PbZrO3/SrHfO3 on LaScO3(001) by an ML model of a dielectric-dependent hybrid + spin-orbit coupling (remark: this method failed a lab check) → hole barrier from the first layer into the second 1.30 eV
Ca0.5Pb0.5HfO3/Sr0.5Pb0.5HfO3 on NaNbO3(001) by an ML model of a dielectric-dependent hybrid + spin-orbit coupling (remark: this method failed a lab check) → hole barrier from the first layer into the second 0.30 eV
LaGaO3/Ag0.5K0.5TaO3 heterojunction on SrTiO3(001) by an ML model of a dielectric-dependent hybrid + spin-orbit coupling (remark: this method failed a lab check) → hole barrier from the first layer into the second -0.36 eV
SrGe0.5Hf0.5O3/PbHf0.25Zr0.75O3 heterojunction on LaAl0.75Ga0.25O3(001) by an ML model of a dielectric-dependent hybrid + spin-orbit coupling (remark: this method failed a lab check) → hole barrier from the first layer into the second -1.47 eV
Ca0.5Ba0.5HfO3/AgTaO3 heterojunction on LaGaO3(001) by an ML model of a dielectric-dependent hybrid + spin-orbit coupling (remark: this method failed a lab check) → hole barrier from the first layer into the second -0.93 eV
AgNbO3/PbGe0.75Ti0.25O3 heterojunction on SrTiO3(001) by an ML model of a dielectric-dependent hybrid + spin-orbit coupling (remark: this method failed a lab check) → hole barrier from the first layer into the second -0.05 eV
β-Al0.75Ga1.25O3/β-Al0.75In0.25GaO3 on β-Al0.75In0.5Ga0.75O3(−201) by an ML model of a dielectric-dependent hybrid + spin-orbit coupling (remark: this method failed a lab check) → hole barrier from the first layer into the second -0.09 eV
Sr0.5Pb0.5Ti0.75Ge0.25O3/Ag0.5K0.5TaO3 heterojunction on KNbO3(001) by an ML model of a dielectric-dependent hybrid + spin-orbit coupling (remark: this method failed a lab check) → hole barrier from the first layer into the second 0.70 eV